Machine-learning estimates, not calculations

| crystal | functional | remark | W_sep [J m-2] |
|---|---|---|---|
| MnGa (001) (P4/mmm)/PdCoO2 (0001) (R-3m) interface | estimated r2SCAN+rVV10 | - | 5.02 |
| tetraindium tritelluride (010) (Pnnm)/iron monosilicide (110) (P2_13) interface | estimated r2SCAN+rVV10 | - | 1.15 |
| yttrium dihydride (110) (Fm-3m)/zinc hexafluorostannate (01-12) (R-3) interface | estimated r2SCAN+rVV10 | this method failed a lab check: work of separation | 3.94 |
| calcium zirconate (100) (Pnma)/copper niobium sulfide (110) (P-43m) interface | estimated r2SCAN+rVV10 | - | 0.96 |
| Cu2CdSnTe4 (001) (I-42m)/beryllium oxide (10-10) (P6_3mc) interface | estimated r2SCAN+rVV10 | - | 0.45 |
| CuBSe2 (101) (I-42d)/strontium titanate (100) (Pm-3m) interface | estimated r2SCAN+rVV10 | - | 0.68 |
| CuAu (001) (P4/mmm)/YCu5 (10-10) (P6/mmm) interface | estimated r2SCAN+rVV10 | - | 3.34 |
| CaMg2As2 (10-11) (P-3m1)/magnesium silicide (111) (Fm-3m) interface | estimated r2SCAN+rVV10 | - | 1.03 |